# Output of a DFT surrogate for known or invented materials

a-HfO2–SiO2–La2O3 (56.8 mol% HfO2, 29.5 mol% SiO2, 13.6 mol% La2O3) by ML-r2SCAN+rVV10 (remark: a learned potential made the glass) -> Young's modulus 103 GPa
tetragonal TiAl3(001)/γ-Bi2MoO6(100) contact by ML-r2SCAN+rVV10 with HSE06 band edges (remark: this method failed a lab check) -> electron barrier 0.23 eV
GeO in Pca21, no. 29, Ga replacing Ge, in the growth that favours it most by ML-r2SCAN+rVV10 with HSE06 band edges (remark: further charges may be stable) -> formation energy with Fermi level in mid gap 0.83 eV
a-GeO2–Bi2O3–Al2O3 (88.9 mol% GeO2, 6.7 mol% Bi2O3, 4.4 mol% Al2O3) by ML-r2SCAN+rVV10 (remark: a learned potential made the glass) -> formation energy -1.78 eV/atom
P-62m Pd2Si(11-21) on P42/m PdS(110) by ML-r2SCAN+rVV10 (remark: this method failed a lab check) -> work of separation 1.81 J/m²
Sr5Ta6O20 in Cm by ML-DFT-r2SCAN -> static dielectric constant 68
SSbO4 in I41md by ML-r2SCAN+U -> formation energy -1.14 eV/atom
interface between HfB2 and InAlAs2(001) by ML-DFT-r2SCAN -> interface energy 1.89 J/m²
YOF in P4/nmm, no. 129, Ti replacing Y by ML-DD-RSH-CAM (remark: further charges may be stable) -> transition level above valence band (+1/0) 4.18 eV
Cs2MoBr6 in Fm-3m, no. 225 by ML-DFT-HSE06 -> electronic permittivity 3.59
cubic SrTl(110)/triclinic In4Sn3O12(001) contact by ML-r2SCAN+rVV10 with HSE06 band edges (remark: this method failed a lab check) -> electron barrier -0.60 eV
K2YPuTe4 in P2/m, no. 10 by ML-r2SCAN+rVV10 -> mean electron effective mass 13.1 m_e
Sb3SeI4Cl3 in P3m1, no. 156 by ML-vdW-DF3-opt2 -> predicted band gap 1.37 eV
amorphous S87Y13 oxide by an ML model of a learned potential -> density 3.07 g/cm³
a-SiO2–Y2O3–Al2O3 (90.7 mol% SiO2, 5.5 mol% Y2O3, 3.8 mol% Al2O3) by an ML model of a learned potential -> density 2.47 g/cm³
Sr18NiNb8O36 in Fmmm by ML-DFT-r2SCAN (remark: without LO-TO splitting) -> highest zone-center phonon frequency 792 cm-1
tetragonal Hf3Te2(001)/perovskite LaRhO3(001) contact by ML-r2SCAN+rVV10 with HSE06 band edges (remark: this method failed a lab check) -> electron barrier 1.00 eV
Sb2Se3 in Pnma, no. 62, pair of Se_Sb and Sb_Se antisite defects, charge: 0 by ML-r2SCAN+rVV10 -> energy to exchange two nearby atoms 2.03 eV
PbAs2O6(22-1) surface in C2/c, no. 15, from the bulk band edges by ML-DFT-HSE06 -> ionization energy 8.17 eV
InGaAs (In content 87.5%)/In0.5Ga0.5As0.125P0.875 heterojunction, (110) orientation, at the in-plane lattice constant of InP by ML-HSE06 + spin-orbit coupling (remark: this method failed a lab check) -> electron barrier from the first layer into the second 0.34 eV
Y6Nb6Cr2Se5S5 in Fm-3m, no. 225 by ML-DFT-r2SCAN -> shear modulus 58 GPa
Al2Bi4O9 in C2, no. 5 by ML-DFT-r2SCAN (remark: without LO-TO splitting) -> highest zone-center phonon frequency 804 cm-1
ML WSe2/amorphous Dy0.8Si0.2O0.97N0.42 interface by ML-r2SCAN with hybrid band edges (remark: a learned potential made the glass; this method failed a lab check; 4f levels left out) -> electron barrier 2.29 eV
H36RuC38N3O2 in P31m, no. 157 by ML-DFT-HSE06 -> predicted band gap 2.16 eV